Estimated by a model fitted to DFT

With ML-predicted r2SCAN+rVV10, we obtain for a tetragonal Bi2OS2(001)/tetragonal silver zinc tin sulfide (001) junction a work of separation W_sep of 0.53 J/m2.

With ML-predicted r2SCAN+rVV10, we obtain for a tetragonal niobium phosphide (001)/hexagonal niobium gallium carbide (10-10) junction a work of separation W_sep of 2.94 J/m2.

With ML-predicted r2SCAN+rVV10, we obtain for a cubic YPd3(110)/tetragonal dimolybdenum nitride (100) junction a work of separation W_sep of 3.07 J/m2.

Calculations on an orthorhombic LaRh(010)/hexagonal ZrNi3(10-10) junction with ML-predicted r2SCAN+rVV10 yield a work of separation W_sep of 2.74 J/m2.